Estimates for ideal, clean interfaces

According to estimated r²SCAN+rVV10, tetragonal Hf2Ge(211) covered by tetragonal CuAu(110) has a work of interfacial separation of 3.3 J m⁻².
According to estimated r²SCAN+rVV10, cubic CaSe(100) covered by orthorhombic Nd2S3(101) has a work of interfacial separation of 0.6 J m⁻².
According to estimated r²SCAN+rVV10, Fm-3m Pd(110) on P4/mmm K2PdCl4(100) (remark: this method failed a lab check: work of separation) has a work of interfacial separation of 0.8 J m⁻².
At the estimated r²SCAN+rVV10 level, trigonal Si3N4(10-10) covered by cubic LaZn(100) (remark: this method failed a lab check: work of separation) shows a work of interfacial separation of 2.9 J m⁻².
At the estimated r²SCAN+rVV10 level, PuBr3-type DyCl3(001) covered by monoclinic HgCdO2(100) shows a work of interfacial separation of 0.3 J m⁻².
At the estimated r²SCAN+rVV10 level, β-Li3Sb(111) covered by tetragonal LaCuOSe(101) shows a work of interfacial separation of 1.1 J m⁻².
At the estimated r²SCAN+rVV10 level, orthorhombic NiGe(001) covered by hexagonal Ti(0001) shows a work of interfacial separation of 3.9 J m⁻².
At the estimated r²SCAN+rVV10 level, P6222 NbGe2(0001) on P63/mcm Y5Si3(0001) shows a work of interfacial separation of 2.7 J m⁻².